Rough figures, taken from calculations and perturbed at random.

Density functional theory with approximate r2SCAN+rVV10 with HSE06 band edges puts the valence band discontinuity ΔE$_{v}$ (positive if higher in antimonene) for a MoTe$_{2}$/antimonene heterobilayer (remark: this method failed a lab check: barrier for holes) at about 0.05 eV.
In this work, the conduction band discontinuity ΔE$_{c}$ (positive if higher in CaSnO$_{3}$) for R-3 CaSnO3(01-12) on P63/m Ba4Ta2O9(0001) at the approximate r2SCAN+rVV10 with HSE06 band edges level is about -1.61 eV.
The table lists the approximate HSE06 (−1/−2) charge transition level above the VBM for a phosphorus vacancy adjacent to sulfur substituting for phosphorus in zinc-blende gallium monophosphide (F-43m) (remark: S_P–v_P(-1) can rearrange into a lower defect; the host may rearrange around S_P–v_P(-1); S_P–v_P(-2) can rearrange into a lower defect; S_P–v_P can rearrange into a lower defect) as 2.19 eV.
As for interstitial hydrogen adjacent to a silicon vacancy in sinoite (disilicon dinitride oxide) (remark: the host may rearrange around v_Si–H_i(-1)), the (−1/−2) charge transition level above the VBM with approximate r2SCAN comes out at about 1.98 eV.
Using approximate HSE06 with spin–orbit coupling, we find that the segregation energy ΔE$_{seg}$ vs. bulk for an amorphous Ni$_{0.50}$(Si,Ge)0.50 contact on Si$_{0.5}$Ge$_{0.5}$ (sample 3) with P in place of the plane-1 Si atom at site 3 (adjacent to 3 Ni, 2 Ge and 1 Si) is about -1.13 eV.
Modelling migration of the lithium interstitial in anatase titanium(IV) oxide (q=+1) with approximate HSE06, one finds that the E$_{m}$ (3D) is about 0.38 eV.
The p-SBH obtained with approximate r2SCAN with HSE06 band edges for Be$_{4}$B deposited on 3C-SiC(110) (remark: this method failed its lab check) is about 1.64 eV.
Q: What is the approximate r2SCAN activation energy for diffusion for nickel-vacancy-assisted migration of nickel-site rhenium in fcc nickel? A: 2.9 eV.
Approximate r2SCAN E$_{seg}$ (from bulk Ge) for a substitutional Be impurity (Ge or Si site) at the Ge-on-Si(001) interface (1.69×10¹⁴ cm⁻²): 0.2 eV.
Entry for the Be-on-Ga substitutional defect at the interface of InAs on (001)-oriented GaSb (1.33×10¹⁴ cm⁻²): approximate r2SCAN energy to transfer the dopant from the GaSb interior to the interface = 0.0 eV.
For the energy on the N site in the fourth atomic layer of GaN relative to the main interface site of the S-on-N substitutional defect at the interface of Al$_{0.25}$Ga$_{0.75}$N on (0001)-oriented GaN (2.85×10¹⁴ cm⁻²), approximate r2SCAN yields 0.0 eV.
With approximate HSE06, the E$_{b}$ (energy cost of separating the pair) for C$_\text{O}$ (q = +1) + Mg$_\text{Ga}$ (q = -1) -> (C$_\text{O}$–Mg$_\text{Ga}$) (q = 0) for magnesium substituting for gallium adjacent to carbon substituting for oxygen in monoclinic gallium sesquioxide is about 0.03 eV.
At the approximate HSE06 level, the E$_{b}$ (energy cost of separating the pair) for neutral defects for C on N's site next to Ti on Si's site in β-Si3N4 (P63/m) is -0.3 eV.
Entry for a CF/W$_{0.75}$Mo$_{0.25}$S$_{2}$ heterobilayer: approximate r2SCAN+rVV10 with HSE06 band edges conduction band discontinuity ΔE$_{c}$ (positive if higher in CF) = 0.33 eV.
Applied to Re in Ru at 800 K, approximate r2SCAN gives the Gibbs energy of GB segregation as -0.2 eV.
